Task: estimate the ML-r2SCAN result for the triclinic AlFeYLaO6(112) surface (space group No. 2).
Answer: γ_surf 1.35 J m-2

Q: What does ML-r2SCAN, quasi-harmonic to first order give for triclinic MgLa2Ge6 (space group No. 1)?
A: The mean linear thermal expansion coefficient at 300 K from r2SCAN is 14.2 ×10⁻⁶ K⁻¹.

Task: estimate the ML-r2SCAN+rVV10, quasi-harmonic to first order result for trigonal MnCsIO6 (space group No. 149).
Answer: mean linear thermal expansion coefficient at 300 K from r2SCAN 9.1 ×10⁻⁶ K⁻¹

Q: What does ML-HSE06 + SOC give for In0.5625Ga0.4375As0.125P0.875/In0.25Ga0.75As0.1875P0.8125 on GaAs(001) (remark: this method failed a lab check)?
A: The VBM of the first layer relative to the second layer is -0.03 eV.

Q: What does ML-r2SCAN+rVV10 give for LiBeSb (space group P63mc)?
A: The m_h is 0.262 m0.

Q: What does ML-HSE06 + SOC give for a Hg0.25Cd0.6875Mg0.0625Te/In0.8125Ga0.1875Sb heterostructure on a (001) CdTe substrate (remark: this method failed a lab check)?
A: The CBM of the second layer relative to the first layer is -0.28 eV.

Task: estimate the ML-r2SCAN result for the monoclinic PdCuP2O8(10-1) surface (space group No. 12) (from the bulk band edges).
Answer: IP 7.91 eV

Task: estimate the ML-HSE06 result for monoclinic Gd2BaSi3O10 (space group No. 11).
Answer: electronic dielectric constant 3.03

Task: estimate the ML-r2SCAN result for non-crystalline yttrium phosphorus boron oxide (P/(Y+P+B) = 0.33, B/(Y+P+B) = 0.14) (remark: a learned potential made the glass).
Answer: static relative permittivity 11.0

Task: estimate the ML-r2SCAN+rVV10 result for tetragonal BeTl3Cl5 (space group No. 140).
Answer: m_h 1.26 m0

Q: What does ML-r2SCAN+rVV10 give for non-crystalline S-Si (16 at.% Si, balance S) (remark: a learned potential made the glass)?
A: The gravimetric density is 2.05 g/cm^3.

Task: estimate the ML-r2SCAN result for orthorhombic Hf3Ge5O15 (space group No. 42).
Answer: elastic shear modulus 68 GPa